Surrogate-model predictions

surrogate hybrid DFT (HSE06) predicts that F on O's site next to interstitial Ni in monoclinic HfO2 (space group P21/c) has a binding energy (neutral pair from neutral constituents, isolated defects minus complex) of 0.76 eV.